Machine-learning estimates, not calculations

crystal  symmetry  case  theory  result
4H-SiC  P63mc  Bi on the C sublattice directly beside Be substituting for Si  ML-estimated HSE06  pair binding energy at total charge +2 3.04 eV
monoclinic HfO2  -  Te-on-O substitution with interstitial N as its nearest neighbour  estimated HSE06  binding energy of the complex formed via Te_O(+6) + N_i(+2) → Te_O–N_i(+8) -1.69 eV
α-Al2O3  -  Sr on Al's site next to a vacancy of Al  estimated HSE06  energy lowering upon pairing, Sr_Al(-1) + v_Al(-2) → Sr_Al–v_Al(-3) 0.51 eV
monoclinic ZrO2  -  Ge on the Zr sublattice paired with a single In atom replacing Zr at nearest-neighbour distance  surrogate HSE06  E_B (neutral) 0.47 eV
α-quartz SiO2  -  Ag_Si-C_O pair  ML-predicted HSE06  binding energy (positive if they attract) (Fermi level at mid-gap) 4.16 eV